Estimates, from a fitted model

For each compound: ML-estimated static relative permittivity; ML-estimated band gap E_g [eV]; ML-estimated formation enthalpy [eV per atom]; ML-estimated Debye temperature θ_D [K]
Ba2ErSb0.9P0.1O6, 19.1 4.41 -3.1 455
Ta0.2Nb0.8AgO3, 209 2.78 -2.1 370
BaCa2(VO4)2, 13.7 3.57 -3.1 403
KAg3Au3F13, 5.6 2.36 -1.3 181
CBr3.2Cl0.8 (C2/c), 3.91 3.92 -0.08 131
CaVAgS4, 13.2 1.38 -1.1 249
Na2Pb2S7Si2, 21.8 2.59 -0.9 212
Sr4GdAl3O10 (#8), 12.2 6.08 -3.4 451